# Approximate values from a learned model for possibly hypothetical materials

According to ML-r2SCAN, Mg3PdIn3 [P6_3/mmc] has a plasma frequency of 5.6 eV.
According to ML-r2SCAN, La2Pt8As [I4/m] has a plasma frequency of 3.0 eV.
According to ML-r2SCAN, FeCoAl2 [Pmma] has a plasma frequency of 3.3 eV.
At the ML-r2SCAN level, Ca2RhPd3As4 [P-4m2] shows a plasma frequency of 3.9 eV.
At the ML-r2SCAN+rVV10 level, La6As3Si2Se [C2/m] shows a plasma frequency of 2.2 eV.
At the ML-r2SCAN level, Zr2BeNiPd2 [P4/nmm] shows a plasma frequency of 3.9 eV.
At the ML-r2SCAN level, NaTa7Nb2C9 [Amm2] shows a plasma frequency of 3.9 eV.
According to ML-r2SCAN, from the Fermi surface, Mn6Ir10Ru6Rh3W3 [Pmm2] has a mean plasma frequency of 3.3 eV.
According to ML-r2SCAN, HfRh5 [P6/mmm] has a plasma frequency of 5.4 eV.
According to ML-r2SCAN, ScYPt [C2/m] has a plasma frequency of 2.6 eV.
According to ML-r2SCAN, Co7ZnB4 [P-1] has a plasma frequency of 2.3 eV.
According to ML-r2SCAN, CaFeSn3 [I4mm] has a plasma frequency of 3.1 eV.